Compound; Space group; Case; Theory; Remark; Result
tetragonal HfPtBi₂ (113); P4/nmm, No. 129; -; ML-r2SCAN+rVV10; -; E_vac − EF 4.2 eV
Ti; P6/mmm; dilute Cu solute; ML-DFT-r2SCAN; -; ΔH_sol (elemental solute reference) 0.4 eV
orthorhombic Li₃BS₃; Pnma, No. 62; Be(B) center; ML-r2SCAN with HSE06 band edges; further charges may be stable; (0/−1) thermodynamic transition level above the valence band edge 1.3 eV
monoclinic Co₁₆CP₁₅; Cm, No. 8; neutral V(P) center, P-rich conditions; ML-DFT-r2SCAN; -; defect formation energy 1.6 eV
trigonal Cs₂WF₆; P3̄m1, No. 164; -; ML-r2SCAN+U and HSE06; -; high-frequency dielectric constant 2.3
amorphous (HfO₂)₀.₄₉₃(Ta₂O₅)₀.₁₉₃(Sc₂O₃)₀.₁₄(SiO₂)₀.₁₇₃; -; -; ML-r2SCAN with HSE06's shift; "a learned potential made the glass; this method failed a lab check"; estimated Tauc bandgap Eg 5.1 eV
hexagonal PrCuSeS; P6̄, No. 174; temperature: 300; ML-DFT-r2SCAN; -; average lattice thermal conductivity κL at 300 K without isotope scattering (Boltzmann transport equation, r2SCAN) 1.6 W m-1 K-1
monoclinic Co₆Ir₅Pd; C2/m, No. 12; -; ML-DFT-r2SCAN; -; modulus of rigidity (G) 119 GPa
cubic TaNSe (110); P2₁3, No. 198; -; ML-DFT-r2SCAN; -; IP 6.2 eV
orthorhombic YSn₂F₁₁; Ibam, No. 72; -; ML-DFT-r2SCAN; without LO-TO splitting; ω_max(Γ) 678 cm^-1
amorphous (In₂O₃)₀.₃₇₉(SnO₂)₀.₃₇₂(ZnO)₀.₂₄₈; -; -; ML-r2SCAN+rVV10; a learned potential made the glass; modulus of elasticity in tension 111 GPa
Ca4Gd2Hf3Sn2O17; P1; -; ML-r2SCAN+rVV10; -; estimated band-gap energy 4.7 eV